Q: What does ML-r²SCAN give for W solute in Al at 750 K?
A: The free energy of grain boundary segregation is -0.35 eV.